Estimates, from a fitted model

compound | ML-estimated band gap [electron-volts]
Na2PtI6 is 1.30
Rb1.4Cs0.6TeBr4I2 is 1.74
GaAsSe3 is 1.82
Bi0.8Y0.2FeO3 is 2.08
Zn0.3Ba0.7WO4 is 3.90
Ba3Pr0.3Gd1.7As4S16 is 2.56
Na2SnPdSe4 is 1.31
Cs2DyCu2.85Ag0.15Te4 is 1.31
Li2SiSO6 is 8.15
Er6S11Sc2Se is 2.06
ScAgGeS4 is 2.09
Rb6Al4Zn3Ge11Se26 is 2.22
Sr2LuNbO6 is 3.91
Li1.92N0.08Se is 2.97
TbB(SbO4)2 is 3.45
Co0.71TiNi0.29O3 is 2.20
Ho3InTe6 is 0.99
Rb2ZnSi3Se8 is 3.03
Al0.01Cd0.98Sb0.02Te0.99 is 1.49
CePO3 is 2.95
Tb3AgSe7Si is 2.04
cubic Ba2HoNbSc0.0009Ce0.0171O6.036 (Fm-3m, #225) is 3.79
PbCoO2F is 1.71
Al0.85Ga0.15As0.9Sb0.1 is 1.90